Formula, Symmetry, System, Functional, Remark, Result
Ge0.5Si0.5/Cd0.0625Mg0.9375S0.9375Te0.0625 interface (substrate: Si0.75Ge0.25(001)), -, -, ML-HSE06 with spin–orbit coupling, this method failed a lab check, E_c(Cd0.0625Mg0.9375S0.9375Te0.0625) - E_c(Si0.5Ge0.5) 0.25 eV
Si2P2O, P-3m1, -, ML-r²SCAN+rVV10, -, formation energy per atom -0.89 eV/atom
Hg2Ni5Cu5Zn3S15, "P4mm, No. 99", -, ML-r²SCAN+rVV10, without LO-TO splitting, highest phonon wavenumber at q = 0 (without LO–TO splitting) 397 cm^-1
AlSn2Bi, R3m, (11-20) surface, ML-r²SCAN, -, surface formation energy 0.50 J/m^2
KAs4S6Cl, "P6/mmm, No. 191", -, ML-r²SCAN+rVV10, without LO-TO splitting, highest phonon wavenumber at q = 0 (without LO–TO splitting) 417 cm^-1
amorphous Si0.53Al0.28Y0.19OxNy (N/(N+O) = 0.24), -, -, ML-r²SCAN, a learned potential made the glass, energy of formation -2.64 eV/atom
SnBaSb2 (112) surface, "I4/mcm, No. 140", -, ML-r²SCAN+rVV10, -, E_vac − E_F 3.73 eV
SnHf2 (012) surface, "Pnma, No. 62", -, ML-r²SCAN+rVV10, -, surface formation energy 1.84 J/m^2